Within ML-r2SCAN meta-GGA, the MoIr₃/AlAs(001) contact is found to have a specific interface energy γ_i of 1.11 J m⁻².
VPt on 3C-SiC(001) was studied in ML-r2SCAN meta-GGA, where its specific interface energy γ_i equals 1.59 J m⁻².
Within ML-r2SCAN meta-GGA, the La₂Ni₃/In₂AsP(110) contact is found to have a specific interface energy γ_i of -2.01 J m⁻².
the Ti₂AlN/InGaAs₂(110) contact was studied in ML-r2SCAN meta-GGA, where its specific interface energy γ_i equals -0.42 J m⁻².
Within ML-r2SCAN meta-GGA, AuSn on N-terminated diamond(110) is found to have a specific interface energy γ_i of 5.07 J m⁻².
the Cu₂As/SiGe(110) contact was studied in ML-r2SCAN meta-GGA, where its specific interface energy γ_i equals 0.48 J m⁻².
Within ML-r2SCAN meta-GGA, the Au₃In/Ge(110) contact is found to have a specific interface energy γ_i of 0.47 J m⁻².
Within ML-r2SCAN meta-GGA, the IrGa/CdZnTe₂(001) contact is found to have a specific interface energy γ_i of 0.78 J m⁻².
Within ML-r2SCAN meta-GGA, the PdSn/Ge(111) contact is found to have a specific interface energy γ_i of 0.64 J m⁻².
the TiNi/diamond(100) contact was studied in ML-r2SCAN meta-GGA, where its specific interface energy γ_i equals 2.85 J m⁻².
Within ML-r2SCAN meta-GGA, Ti3AlC2 on β-Ga2O3(001) is found to have a specific interface energy γ_i of -3.28 J m⁻².
the PtGe₂/α-Ga₂O₃(0001) contact was studied in ML-r2SCAN meta-GGA, where its specific interface energy γ_i equals 1.28 J m⁻².
the LaZn/CdS(101̄0) contact was studied in ML-r2SCAN meta-GGA, where its specific interface energy γ_i equals -2.52 J m⁻².
Within ML-r2SCAN meta-GGA, the TaSn₂/AlN(0001̄) contact is found to have a specific interface energy γ_i of 2.06 J m⁻².
the Zn/GaN(101̄0) contact was studied in ML-r2SCAN meta-GGA, where its specific interface energy γ_i equals 1.23 J m⁻².
Within ML-r2SCAN meta-GGA, the VP/Ge(110) contact is found to have a specific interface energy γ_i of 1.54 J m⁻².
Within ML-r2SCAN meta-GGA, the La₅Si₃/SiGe(110) contact is found to have a specific interface energy γ_i of -0.19 J m⁻².
La3Se4 on BP(110) was studied in ML-r2SCAN meta-GGA, where its specific interface energy γ_i equals 1.55 J m⁻².
Within ML-r2SCAN meta-GGA, ZrNi2Si2 on 4H-SiC(000-1) is found to have a specific interface energy γ_i of 1.65 J m⁻².
Within ML-r2SCAN meta-GGA, CaPb3 on O-terminated diamond(001) is found to have a specific interface energy γ_i of -3.07 J m⁻².
the Pd₅B₂/O-terminated diamond(100) contact was studied in ML-r2SCAN meta-GGA, where its specific interface energy γ_i equals -0.91 J m⁻².
Within ML-r2SCAN meta-GGA, the Sc₃In/GaP(110) contact is found to have a specific interface energy γ_i of -1.52 J m⁻².
Within ML-r2SCAN meta-GGA, the MoB/InGaAs₂(001) contact is found to have a specific interface energy γ_i of 1.85 J m⁻².
Within ML-r2SCAN meta-GGA, the Ti₃Pt/N-terminated diamond(100) contact is found to have a specific interface energy γ_i of 1.24 J m⁻².